Estimated by a model fitted to DFT

The C_B-Mo_B complex in h-BN (P6₃/mmc) was studied in ML-predicted DFT-HSE06, where its E_bind for C_B (q = +1) + Mo_B (q = +1) ⇌ (C_B–Mo_B) (q = +2) (energy cost of separating the pair) equals -0.48 eV.
The Ag_Ga-Hᵢ complex in beta-Ga₂O₃ was studied in surrogate DFT-HSE06, where its E_bind for Ag_Ga (q = -2) + Hᵢ (q = +1) ⇌ (Ag_Ga–Hᵢ) (q = -1) (energy cost of separating the pair) equals 1.37 eV.
W on Sn's site next to W on Sn's site in alpha-SnO (P4/nmm) was studied in ML-estimated DFT-HSE06, where its E_bind for neutral pair from neutral constituents (energy cost of separating the pair) equals 0.44 eV.
The Na_Y-Zr_Y complex in cubic Y₂O₃ (Ia3̄) was studied in ML-predicted DFT-HSE06, where its E_bind for Na_Y (q = -2) + Zr_Y (q = 0) ⇌ (Na_Y–Zr_Y) (q = -2) (energy cost of separating the pair) equals 0.21 eV.